Properties predicted by machine learning for real and hypothetical materials.

formula & symmetry & case & theory & remark & result \\
\hline
GdO_x-inserted amorphous SiO2/HfO2 at a cation dose of 10.9×10¹⁴ cm⁻² & - & - & ML-r²SCAN & a learned potential made the glass; this method failed a lab check; the HfO2 is largely crystalline & ΔVt -0.446 V \\
SnGe2Se3(0001) slab & P3m1 & - & ML-r2SCAN+rVV10 & - & surface energy γ 0.29 J m⁻² \\
Zr3Lu/a-HfO2 & - & - & ML-r²SCAN & a learned potential made the glass & unrelaxed W_sep 3.76 J m⁻² \\
W3TeSe5 & P-62m & interstitial hydrogen (H_{i}) & an ML model of the study of a defect (r2SCAN+rVV10, against HSE06's band edges) & further charges may be stable & formation energy of the defect with the Fermi level at mid-gap, under growth conditions that favour it 1.33 eV \\
Al2GeS(001) slab & I-42d & - & ML-RPBE & - & ΔE_O (RPBE) -0.79 eV \\
Y3GaTe2 & I4/mmm & - & ML-r2SCAN+rVV10 & - & shear modulus of elasticity 36.1 GPa \\
Pa5Ru2 & C2/c & - & ML-r²SCAN & - & bulk modulus B0 118 GPa \\
a-MgSiO3 on GaN & - & - & ML-r2SCAN with hybrid band edges & a learned potential made the glass; this method failed a lab check & electron barrier height 3.03 eV \\